Estimates only: a machine-learned model predicted what each named method would give, and no value below is a calculation or measurement. Some random noise has been added.

The binding energy (cost of moving the two defects far apart, all species neutral) for substitutional Nb and the H_Ge substitutional defect side by side in germanium, according to estimated HSE06, is 2.7 eV.
Our estimated HSE06 estimate of the pairwise binding energy for the Si-on-Se substitution next to the W vacancy in monolayer WSe2 (remark: all defects neutral) is about 1.7 eV.
What does estimated r2SCAN give for the segregation energy (best interface site versus semiconductor bulk, negative values favour pile-up) of one C atom in an interstitial position at the interface of amorphous Al2Mg2O5 on Si(001) (remark: an idealized interface; a learned potential made the glass)? -1.0 eV.
Our estimated HSE06 estimate of the pair dissociation energy (energy needed to split the neutral pair into isolated neutral defects) for the Au interstitial and the Cl-on-Se substitution side by side in ZnSe (F-43m) is about 1.0 eV.
For the dopant-decorated vacancy Ga4V in germanium after capturing one Li atom in an interstitial position (remark: all defects neutral), the estimated HSE06 binding energy of the added interstitial is about 1.09 eV.
For the binding energy (separated minus paired, all defects neutral) for B on the Ge sublattice next to one Te atom in place of a host O atom in quartz-type GeO2, the estimated HSE06 value is about 2.0 eV.
[estimated HSE06] The defect-pair binding energy (all species neutral, positive for attraction) for the N-on-S substitution and Sc at a site normally held by W on neighbouring sites in monolayer WS2 is about 0.7 eV.
Estimated segregation energy per dopant atom for the Pt_i defect at the buried interface of Ta-covered Ge(001) (remark: an idealized interface) (estimated r2SCAN): -2.0 eV.
